Estimates for ideal, clean interfaces

a film of P213 PtAl(110) on F-43m CuI(110) was studied in surrogate r2SCAN+rVV10 (remark: this method failed a lab check: work of separation), where its separation work equals 1 J/m².
Within surrogate r2SCAN+rVV10, a film of I4/mmm Y2BiO2(001) on Fm-3m Al(111) is found to have a separation work of 2.1 J/m².
Within surrogate r2SCAN+rVV10, a film of P-3c1 Mg4Nb2O9(0001) on R-3m GeSb2Te4(0001) is found to have a separation work of 0.5 J/m².
Within surrogate r2SCAN+rVV10, Y(0001) on a N-ended Ta2N(0001) substrate (remark: this method has passed no lab check, and failed one on pairs that react) is found to have an ideal work of separation (W_sep) of 3.9 J/m².
P63/mmc Ti3AlC2(0001) on R-3m GaGeTe(0001) was studied in surrogate r2SCAN+rVV10 (remark: this method failed a lab check: work of separation), where its separation work equals 1.6 J/m².
Within surrogate r2SCAN+rVV10, a film of Fm-3m TiN(100) on Pnnm PtGe2(101) is found to have a separation work of 1.4 J/m².
Within surrogate r2SCAN+rVV10, a film of C2/m CuAl(001) on Fm-3m Al(100) is found to have a separation work of 3.1 J/m².
Within surrogate r2SCAN+rVV10, a film of P4/nmm Ba2OTe(001) on P63mc ZnO(10-10) is found to have a separation work of 1.2 J/m².